All results below come from a machine-learned surrogate that estimates what the named method would give; none is a calculation or measurement. Some random noise has been added.

For reference, the ML-predicted r2SCAN interface segregation energy for HfZn2 on Si(001) with an interstitial vanadium atom at the interface (remark: an idealized interface) is about -2.5 eV.
Applied to an interface holding 4.5e14 Cl atoms per square centimetre between Au(111) and MnP-type PdSi(111) (remark: not checked against measurements), ML-predicted r2SCAN gives the separation energy per unit area (after relaxation, impurity kept on the side that minimizes the energy) as 0.3 J/m2.
For the In(101)/scheelite-type BaWO4(001) stack with H at 0.45 monolayer coverage between the layers (remark: this method failed a lab check: a work of adhesion's change between two substrates), we find the ML-predicted r2SCAN+rVV10 relaxed adhesion energy (work per area to split the interface, minimized over which surface keeps the impurity) to be about 0.5 J/m2.
Based on ML-predicted HSE06, the binding energy (neutral pair relative to its separate neutral parts, positive if bound) for Cl on the C sublattice and Sb at a site normally held by C on neighbouring sites in 3C-SiC is estimated at 0.8 eV.
Modelling the Ni-on-C substitution in the first coordination shell of In substituting for C in diamond (remark: all defects neutral) with ML-predicted HSE06, one finds that the pairwise binding energy is 2.3 eV.
Question: For ScPt on SiGe(001) with the Na_i defect at the interface (remark: an idealized interface), what is the interface segregation energy in ML-predicted r2SCAN? Answer: -0.8 eV.
Q: What is the ML-predicted r2SCAN dopant segregation energy for Bi at a site normally held by Si in the interfacial region of Zr5Ge3/Si(111) (remark: an idealized interface)? A: -1.04 eV.
For reference, the ML-predicted r2SCAN+rVV10 relaxed adhesion energy (work per area to split the interface, minimized over which surface keeps the impurity) for the interface between Rh(001) and PdCoO2(01-12) (delafossite structure) containing 3/4 ML of S (remark: this method has passed no lab check, and failed one on pairs that react) is about 1.1 J/m2.
At the ML-predicted HSE06 level, the defect-pair binding energy (all species neutral, positive for attraction) for a complex of Pd substituting for Ge and the Cr_i defect at nearest-neighbour separation in SiGe, ordered as zinc blende (the real alloy is random) is 1.65 eV.
In the ML-predicted r2SCAN description of Se occupying one Si site at the VN/Si(001) interface (remark: an idealized interface), the segregation energy (dopant energy at the best interface site minus that inside the semiconductor) is -2.6 eV.
Applied to a vacancy decorated with one Mg and one Be on adjacent substitutional sites in silicon, ML-predicted HSE06 gives the overall cluster binding energy (all species neutral, positive when more stable than the fully separated parts) as 4.1 eV.
Entry for interstitial Zn at the PtGe/Si(001) interface (remark: an idealized interface): ML-predicted r2SCAN energy of segregation (dopant at the optimal interface site minus dopant in the semiconductor) = -2.2 eV.
For the nearest-neighbour configuration of interstitial S and an interstitial B atom in SiGe (remark: all defects neutral), the ML-predicted HSE06 pairwise binding energy is about 2.1 eV.
For Nb(110) on V2C(111) (ζ-Fe2N structure) with H at 1/2 monolayer coverage where the two meet (remark: not checked against measurements), the work of adhesion (energy per area to part the interface into relaxed surfaces, leaving the impurity where the energy is lower) at the ML-predicted r2SCAN level of theory is 3.5 J/m2.
Checked the ML-predicted HSE06 pairwise binding energy for Al occupying one In site in the first coordination shell of an empty P lattice site in zinc-blende InP (remark: all defects neutral) and got about -0.3 eV.
For the Na(110)-on-ZrO2(210) (polar orthorhombic hafnia structure) interface carrying Cl at an areal density of 10.3 nm^-2 (remark: not checked against measurements), the work of separation after relaxation expected from ML-predicted r2SCAN is 1.1 J/m2.
For the Ru_Si substitutional defect and Pt occupying one Ge site in adjacent positions in the SiGe, ordered as zinc blende (the real alloy is random) lattice, the defect binding energy (pair and separate parts all uncharged, positive means bound) at the ML-predicted HSE06 level of theory is 0.04 eV.
